Formula, Theory, Interface energy [J/m²]
Nb2Se3 on CdS(000-1), ML-r2SCAN, 0.5
CuGa2 on Ga2AsP(001), ML-r2SCAN, 0.8
Nb3Au2 on AlN(0001), ML-r2SCAN, 2.1
VH2 on Ga2AsSb(110), ML-r2SCAN, 1.1
HfN on β-Ga2O3(001), ML-r2SCAN, -1.5
Zr2Pd on α-Ga2O3(0001), ML-r2SCAN, -4.2
CoSb on Si(110), ML-r2SCAN, 0.6
ReSi on ZnO(0001), ML-r2SCAN, -0.6
TiCu2Al on AlSb(110), ML-r2SCAN, 1.0
TaB2 on 3C-SiC(110), ML-r2SCAN, 2.3
AuCu on Si(001), ML-r2SCAN, 0.6
Nb4N5 on Ge(111), ML-r2SCAN, 1.6
YSb on diamond(111), ML-r2SCAN, 3.4
PdGa5 on Ga2AsSb(001), ML-r2SCAN, 0.5
TaB on GaSb(110), ML-r2SCAN, 1.8
CaPb3 on 6H-SiC(000-1), ML-r2SCAN, 1.6
HfAl3 on Si(001), ML-r2SCAN, 1.1
Mo3Os on BP(110), ML-r2SCAN, 1.8
Os on H-terminated diamond(111), ML-r2SCAN, 2.6
LaSn3 on InP(001), ML-r2SCAN, 0.0
Pd2Ge on 3C-SiC(110), ML-r2SCAN, 2.1
Pt2Sn3 on Ga2AsSb(110), ML-r2SCAN, 0.5
La4Rh3 on 4H-SiC(0001), ML-r2SCAN, 1.4
MoB on GaN(0001), ML-r2SCAN, 2.3
NiSi2 on GaN(10-10), ML-r2SCAN, 1.3
Ti2Cu3 on 3C-SiC(001), ML-r2SCAN, 1.1
Mo3Ga on CdS(10-10), ML-r2SCAN, 1.3
"Pd3Pb on Si(111), with As segregation", ML-r2SCAN, -0.5
WNi4 on Ga2AsSb(110), ML-r2SCAN, 0.7
"Ta5As4 on Si(001), with Zn segregation", ML-r2SCAN, 1.2
Y2C on Si(110), ML-r2SCAN, -0.3
Yb3Si5 on H-terminated diamond(110), ML-r2SCAN, 0.5